ML-r²SCAN+D3 gives amorphous Se42Ge27As19Si12 (remark: a learned potential made the glass) a formation energy per atom (ΔE_f) of -0.1 eV atom⁻¹.
ML-r2SCAN predicts that Sc on SiO2 (remark: a learned potential made the glass) has an unrelaxed work of separation of 4.1 J/m².